# Neural-network predictions for possibly hypothetical materials (not calculations)

Li2Zn2Si2O7 (Ama2); ML-r2SCAN; incompressibility: 93 GPa
V3CuW2O12 (Cmmm); ML-HSE06; estimated energy gap: 0.56 eV
Gd2Be2TeO7 (P-421m); ML-r2SCAN; formation energy per atom: -2.78 eV/atom
InAl2S4 (Fd-3m); ML-r2SCAN; G: 19.4 GPa
Ti5Si3 contact to β-Ga2O3(001); ML-r2SCAN with HSE06 band edges (remark: this method failed a lab check); n-SBH: -0.03 eV
Rb2NaTaSe4 (Fddd), temperature: 300; ML-r2SCAN+rVV10; isotropic average of the lattice thermal conductivity tensor at 300 K without isotopic disorder (phonon Boltzmann equation, r2SCAN meta-GGA): 0.36 W/mK
amorphous Te61Si31Ti8 oxide; ML-r2SCAN+rVV10 (remark: a learned potential made the glass); Young's modulus of elasticity: 52.3 GPa
Sr10Cr4Co6O25 (Pm); ML-r2SCAN+U, with HSE06's ε∞; static relative permittivity: 18.9